Surrogate-model predictions

| Compound | Symmetry | System | Method | Migration energy [eV] |
|---|---|---|---|---|
| SiC | F-43m | Mg in interstitial configuration in charge state +2, 3C | ML-r2SCAN | 2.57 |